## film of high-temperature hexagonal barium aluminate (0001) on trigonal SrMg₂Bi₂(0001)
ML-r²SCAN+rVV10 results
remark: this method failed a lab check
separation work: 1.57 J/m^2